Crystal, Space group, Theory, α_V/3 at 300 K [×10⁻⁶ K⁻¹]
MnY2O4, Fd-3m, ML-r2SCAN+U, 6.5